RbInGeCl6 (F-43m, #216), (110) surface | ML-DFT (r2SCAN) | surface energy 0.05 J/m2
amorphous As4Ge24Sb9Se34Te29 | ML-r²SCAN+D3 (remark: a learned potential made the glass) | estimated gap without tail states 1.24 eV